Crystal & Symmetry & System & Functional & Surface energy [J/m²] \\
\hline
TiTc & Cmcm & (023) facet & ML-r2SCAN meta-GGA & 2.70 \\
Ti2TcO6 & C2/m & (001) facet & ML-r²SCAN+U+rVV10 & 1.30 \\
Dy2Cu(SO4)2(SnO3)2 & P-1 & (001) facet & ML-r2SCAN meta-GGA & 0.67 \\
L21 Ni2CuSn & - & (100) facet & ML-r2SCAN meta-GGA & 1.80 \\
Zr2Sc5Ga5As2 & C2 & (20-1) surface & ML-r2SCAN meta-GGA & 1.33 \\
Nb3Ga & P4_2/n & (100) facet & ML-r²SCAN+rVV10 & 2.46 \\
Sc5O & C2/c & (10-1) facet & ML-r2SCAN meta-GGA & 1.30 \\
Ho(SeO3)Cl & Pnma & (101) facet & ML-r²SCAN+rVV10 & 0.66 \\
BeGeP2 & I-42d & (102) facet & ML-r2SCAN meta-GGA & 1.17 \\
Al3AuO & Imma & (211) facet & ML-r2SCAN meta-GGA & 1.05 \\
Cs2Li7Cr3N8 & P-43m & (331) surface & ML-r2SCAN meta-GGA & 0.52 \\
FeSe & P2/c & (11-1) facet & ML-r²SCAN+rVV10 & 0.37 \\